RbY(MoO₄)₂ (#15) exhibits an ML-estimated refractive index of 1.89.